Estimates, from a fitted model

Columns: ML-estimated Debye temperature [kelvins]; ML-estimated formation enthalpy [eV/atom]
Ba5Bi5Ga4, 150 -0.76
PPd3S2, 210 -0.46
Au2SnZr, 160 -0.56
Gd3HBrCl9, 200 -2.32
CuRh2Se3.54Te0.46, 190 -0.44
Mn2Ta2O7, 420 -2.77
O12Ru4SmZn3 [Im-3, cubic], 480 -1.66
Al6Cu6Lu, 440 -0.32
Ga12NiSm2 [P4/nbm, tetragonal], 300 -0.39
HfInPd6, 310 -0.71
AsBiCoO, 220 -0.67
ErRu2Sn, 330 -0.51
Ge0.5Ga0.5Te [Fm-3m], 210 -0.30
CdSb3, 160 -0.03
CuRh2, 410 0.04
Fe2NaO10P3 [P-1, triclinic], 500 -2.31